A fitted model's guesses (not first-principles results).

Q: What does ML-r²SCAN+rVV10 give for a body-centered tetragonal In(110)/orthorhombic LaGaO3(110) stack (remark: this method failed a lab check)?
A: The work of separation is 0.78 J/m2.

Task: estimate the ML-r²SCAN+rVV10 result for a tetragonal TaO2(110)/trigonal Ag2BaS2(0001) stack (remark: this method failed a lab check).
Answer: work of separation 0.74 J/m2

Q: What does ML-r²SCAN+rVV10 give for a hexagonal WC(10-10)/orthorhombic Ca2SiO4(100) stack (remark: this method failed a lab check)?
A: The work of separation is 0.63 J/m2.

Task: estimate the ML-r²SCAN+rVV10 result for R-3 ScCl3(0001) on P63/mmc Zr2InN(0001) (remark: this method failed a lab check).
Answer: work of separation 1.21 J/m2

Q: What does ML-r²SCAN+rVV10 give for a cubic PtAl(100)/TiSi2(010) (Cmcm) stack (remark: this method failed a lab check)?
A: The work of separation is 2.85 J/m2.

Task: estimate the ML-r²SCAN+rVV10 result for a trigonal SrZn2P2(0001)/hexagonal ZnO(0001)B stack, lattice match 2 (remark: this method failed a lab check).
Answer: work of separation 1.62 J/m2

Q: What does ML-r²SCAN+rVV10 give for a trigonal AgScSe2(10-10)/cubic Ge(111) stack (remark: this method failed a lab check)?
A: The work of separation is 1.34 J/m2.

Q: What does ML-r²SCAN+rVV10 give for a hexagonal V2AlC(0001)/tetragonal Ba2PbO4(112) stack (remark: this method failed a lab check)?
A: The work of separation is 4.27 J/m2.

Task: estimate the ML-r²SCAN+rVV10 result for an orthorhombic CuTe(001)/tetragonal CuGaS2(101) stack (remark: this method failed a lab check).
Answer: work of separation 0.27 J/m2

Q: What does ML-r²SCAN+rVV10 give for an orthorhombic RuSb2(010)/trigonal BiPO4(0001) stack (remark: this method failed a lab check)?
A: The work of separation is 0.65 J/m2.

Q: What does ML-r²SCAN+rVV10 give for F-43m GaAs(110) on Fm-3m Cu(100) (remark: this method failed a lab check)?
A: The work of separation is 1.76 J/m2.

Q: What does ML-r²SCAN+rVV10 give for a tetragonal Ba2SnO4(001)/L12 CuAu3(111) stack (remark: this method failed a lab check)?
A: The work of separation is 0.82 J/m2.

Task: estimate the ML-r²SCAN+rVV10 result for a cubic LiCl(100)/tetragonal CuGaSe2(101) stack (remark: this method failed a lab check).
Answer: work of separation 0.17 J/m2

Q: What does ML-r²SCAN+rVV10 give for a zinc-blende ZnTe(110)/cubic SrTiO3(110) stack, lattice match 3 (remark: this method failed a lab check)?
A: The work of separation is 0.55 J/m2.

Q: What does ML-r²SCAN+rVV10 give for a defect chalcopyrite ZnAl2Te4(100)/chalcopyrite MgGeAs2(001) stack (remark: this method failed a lab check)?
A: The work of separation is 0.89 J/m2.

Q: What does ML-r²SCAN+rVV10 give for P63mc MgTe(10-10) on P4/mmm TiAl(001) (remark: this method failed a lab check)?
A: The work of separation is 1.96 J/m2.

Task: estimate the ML-r²SCAN+rVV10 result for a C15 PrMg2(100)/trigonal CaZn2As2(10-11) stack (remark: this method failed a lab check).
Answer: work of separation 1.32 J/m2

Q: What does ML-r²SCAN+rVV10 give for a monoclinic LaNbO4(010)/tetragonal BaWO4(001) stack (remark: this method failed a lab check)?
A: The work of separation is 1.32 J/m2.

Task: estimate the ML-r²SCAN+rVV10 result for a cubic TlBr(110)/rhombohedral CdCN2(11-20) stack (remark: this method failed a lab check).
Answer: work of separation 0.53 J/m2

Q: What does ML-r²SCAN+rVV10 give for an ε-Cu15Si4(100)/orthorhombic Tl2BeF4(001) stack (remark: this method failed a lab check)?
A: The work of separation is 0.66 J/m2.

Q: What does ML-r²SCAN+rVV10 give for a tetragonal Ti5Si4(001)/monoclinic AlGa3N4(010) [wurtzite (11-20)] stack (remark: this method failed a lab check)?
A: The work of separation is 2.57 J/m2.

Q: What does ML-r²SCAN+rVV10 give for a monoclinic Ni3Sn4(001)/fcc Au(100) stack, lattice match 3 (remark: this method failed a lab check)?
A: The work of separation is 2.23 J/m2.

Q: What does ML-r²SCAN+rVV10 give for Immm V3B4(110) on P-3m1 BaMg2Sb2(10-11) (remark: this method failed a lab check)?
A: The work of separation is 1.39 J/m2.

Task: estimate the ML-r²SCAN+rVV10 result for a tetragonal CoGa3(111)/orthorhombic ThS2(001) stack (remark: this method failed a lab check).
Answer: work of separation 1.27 J/m2